HgGa2AsP4 (Pmn21), (230) surface by ML-r2SCAN => surface energy σ 0.52 J m-2